Task: estimate the ML-HSE06 result for hexagonal Zr₅Si₃Bi (P6₃/mcm).
Answer: estimated energy band gap 0.00 eV